Estimated by a model fitted to DFT

* cubic aluminum phosphide (111)A on tetragonal BaCu₂O₂(001): ML-estimated r2SCAN+rVV10 ideal work of separation 1.73 J m-2
* I4/mcm Fe2B(101) on P-6m2 NbN(10-12): ML-estimated r2SCAN+rVV10 ideal work of separation 3.69 J m-2
* I4/mcm Nb5Si3(110) on P63/mmc NiAs(10-10): ML-estimated r2SCAN+rVV10 ideal work of separation 3.23 J m-2
* nickel(111)/YLF(112) (scheelite structure) interface: ML-estimated r2SCAN+rVV10 (remark: this method failed a lab check: a work of adhesion's change between two substrates) ideal work of separation 0.59 J m-2
* tetragonal Sr₃Ti₂O₇(001) on zircon-type tantalum borate (110): ML-estimated r2SCAN+rVV10 ideal work of separation 0.53 J m-2
* hexagonal ruthenium(0001) on tetragonal Ti₅Se₄(100): ML-estimated r2SCAN+rVV10 ideal work of separation 2.13 J m-2
* CsCl-type LiTl(111) on monoclinic Pt₃Si(111̄): ML-estimated r2SCAN+rVV10 ideal work of separation 2.34 J m-2
* I4/mcm Cr5B3(001) on Pm-3m TiRe(111): ML-estimated r2SCAN+rVV10 ideal work of separation 5.78 J m-2
* cubic scandium trialuminide (110) on β-Mo₂N(001): ML-estimated r2SCAN+rVV10 ideal work of separation 3.33 J m-2
* Imm2 SrSi6N8(100) on I4/mmm Ba2ZrO4(001): ML-estimated r2SCAN+rVV10 ideal work of separation 1.23 J m-2
* Fm-3m Co(111) on P6222 NbSi2(0001): ML-estimated r2SCAN+rVV10 ideal work of separation 4.29 J m-2
* orthorhombic Pd₃S(001) on β-W(111): ML-estimated r2SCAN+rVV10 ideal work of separation 4.64 J m-2
* α-V₃S(101) on D0a TaNi₃(100): ML-estimated r2SCAN+rVV10 ideal work of separation 3.79 J m-2
* hexagonal molybdenum mononitride (112̄0) on cubic LaPd₃(111): ML-estimated r2SCAN+rVV10 ideal work of separation 3.09 J m-2
* hexagonal indium nitride (0001)A on hexagonal cadmium sulfide (101̄0): ML-estimated r2SCAN+rVV10 ideal work of separation 0.99 J m-2
* fcc cobalt(100) on monoclinic zirconium trisulfide (001): ML-estimated r2SCAN+rVV10 (remark: this method failed a lab check: work of separation) ideal work of separation 2.1 J m-2
* Pmmn TaNi3(010) on P-3m1 Mg3Sb2(10-11): ML-estimated r2SCAN+rVV10 (remark: this method failed a lab check: work of separation) ideal work of separation 2.8 J m-2
* Im-3m W(110) on Imma BaPbO3(001): ML-estimated r2SCAN+rVV10 (remark: this method failed a lab check: work of separation) ideal work of separation 4.19 J m-2
* C15 YRh₂(110) on cubic cesium hexachlorostannate (110): ML-estimated r2SCAN+rVV10 (remark: this method failed a lab check: work of separation) ideal work of separation 1.52 J m-2
* Pa-3 RuTe2(100) on Fm-3m MgO(100): ML-estimated r2SCAN+rVV10 ideal work of separation 0.41 J m-2
* Fm-3m Co(110) on Cmcm DyCl3(001): ML-estimated r2SCAN+rVV10 (remark: this method failed a lab check: work of separation) ideal work of separation 0.88 J m-2
* cubic neodymium hexaboride (111) on orthorhombic Pd₂B(101): ML-estimated r2SCAN+rVV10 ideal work of separation 2.17 J m-2
* tetragonal Ta₃B₂(100) on tetragonal yttrium disilicide (103): ML-estimated r2SCAN+rVV10 ideal work of separation 3.15 J m-2
* MAX-phase Zr₂InN(0001) on cubic SrPd₂(111): ML-estimated r2SCAN+rVV10 ideal work of separation 2.43 J m-2
* MAX-phase Zr₂InN(0001) on hexagonal SrCuAs(112̄0): ML-estimated r2SCAN+rVV10 (remark: this method failed a lab check: work of separation) ideal work of separation 2.31 J m-2
* calcium(001)/Zr-terminated zirconium tin carbide (0001) (211 MAX structure) interface: ML-estimated r2SCAN+rVV10 (remark: this method has passed no lab check, and failed one on pairs that react) ideal work of separation 1.83 J m-2
* orthorhombic CaAg(111) on monoclinic cobalt monogermanide (100): ML-estimated r2SCAN+rVV10 ideal work of separation 2.43 J m-2
* tetragonal tin dioxide (110) on cubic magnesium ditelluride (110): ML-estimated r2SCAN+rVV10 ideal work of separation 1.51 J m-2
* tetragonal Ti₄O₅(100) on monoclinic Ni₃Sn₄(201̄): ML-estimated r2SCAN+rVV10 ideal work of separation 2.26 J m-2
* hexagonal thulium(0001) on B2 ErMg(111): ML-estimated r2SCAN+rVV10 ideal work of separation 2.33 J m-2
* Fm-3m Na2Se(110) on Pnma CaTiO3(001): ML-estimated r2SCAN+rVV10 ideal work of separation 0.56 J m-2
* tetragonal zinc tin phosphide (110) on rhombohedral NaHoS₂(0001): ML-estimated r2SCAN+rVV10 ideal work of separation 0.29 J m-2